Neural-network predictions for known or invented materials (not calculations):

crystal; space group; system; theory; result
Ca2P2Bi; P4/mbm, #127; -; ML-r2SCAN+rVV10; calculated density 4.8 g cm⁻³
MgCaMnWO6; F-43m, #216; -; ML-r2SCAN+U; MFA critical temperature Tc 16 K
TiZrSnC; P63mc; -; ML-DFT-r2SCAN; lowest plasmon energy ħω_pl 17 eV
cubic CuCl(110)/cubic PbS(100) heterostructure; -; -; ML-r2SCAN+rVV10 with HSE06 band edges; conduction-band offset (film minus the substrate) 1.5 eV
TcNiP2; P63/mmc; -; ML-DFT-r2SCAN; mass-specific isochoric heat capacity at 298 K 0.39 J/g·K
Ra2InGaO5; P2/c, #13; -; ML-r2SCAN+rVV10; volume per atom 17 Å³ per atom
CoPt2PB; P4/mmm, #123; -; ML-DFT-r2SCAN; opaque-surface solar absorptance α_sol 46 %
Rh4Ir5; Immm, #71; -; ML-DFT-r2SCAN; largest spin magnetic moment in an atom-centered sphere 0.4 μB
Mg2Pd; Cmcm; -; ML-DFT-r2SCAN; ratio of absorption cross-section to particle volume for a small sphere suspended in water at wavelengths of 400 to 700 nm 26 μm²/μm³
Y5NiBi3; P6_3/mcm, #193; -; ML-DFT-r2SCAN; highest plasma frequency ωp in any direction 3.1 eV
InAs–GaAs0.875P0.125 heterointerface grown on InP(001); -; -; ML-HSE06 + spin-orbit coupling; estimated band gap of the first layer 0.33 eV
KMgHF2; P4/mmm, #123; -; ML-r2SCAN+rVV10; volume per atom 12 Å³ per atom
UTe3Os3O12; R-3; -; ML-DFT-r2SCAN; Young modulus 116 GPa
TlCoCl6; R-3m, #166; -; ML-r2SCAN+rVV10; me* in the ab plane 3 m0
Ag2InAlTe4; I-4, #82; -; ML-r2SCAN+rVV10; hole eff. mass (ab plane) 0.6 m0
Ba2Li8InSbP2Se6; Pnma, #62; -; ML-r2SCAN + spin-orbit coupling; CB spin-splitting coefficient α 0.000 eV Å
NdCu6Zn6; Immm; -; ML-DFT-r2SCAN; visible light transmittance of a 10 nm film 30 %
Sc7GeS5; Cmcm; -; ML-DFT-PBEsol; Young modulus 137 GPa
LiYO2; R-3m, #166; -; ML-DFT-r2SCAN; maximum phonon frequency 655 cm^-1
Zr4LaS5; P-1, #2; -; ML-r2SCAN+rVV10; highest plasma frequency ωp in any direction 3.6 eV
Al2Zn4Ga7N; P3m1, #156; -; ML-DFT-r2SCAN; Debye temp. 304 K
TiMo3S8; P-6m2, #187; neutral v_S defect, S-rich; ML-r2SCAN+rVV10; ΔEf without atomic relaxation 3.1 eV
Fm-3m NaBr(100) on R-3m YOF(0001); -; -; ML-r2SCAN+rVV10 with HSE06 band edges; conduction-band offset (film minus the substrate) -0.6 eV
Sr2ZnLaN; P21/m; -; ML-r2SCAN+rVV10; density of states at the Fermi energy including spin-orbit interaction 0.50 per eV per atom
Ga11O15N; P1; at 300 K; ML-DFT-r2SCAN; cutoff frequency for 50% of the phonon heat transport 66 cm^-1
CdB2S4; P-1, #2; -; ML-DFT-r2SCAN; below-gap reflectance 0.17
CdAl2Se4; I-4, #82; -; ML-r2SCAN+rVV10; Debye temperature θD from the average phonon frequency 360 K
ZnZrF6; P2_1/c, #14; at 300 K; ML-DFT-r2SCAN; lattice thermal conductivity including grain-boundary scattering (100 nm grains) 1.9 W/m-K
TaThN; Amm2, #38; -; ML-DFT-r2SCAN; bulk modulus (K) 164 GPa
SrYKCl6; P-31c, #163; -; ML-r2SCAN+rVV10 shifted to the HSE06 gap; ordinary-ray index of refraction at a wavelength of 589 nm 1.7
Mg15V2O18; C2, #5; -; ML-r2SCAN+U; estimated direct band gap 1.6 eV
Sr2NbO4Cl; Pbcm, #57; -; ML-DFT-r2SCAN; maximum phonon frequency 871 cm^-1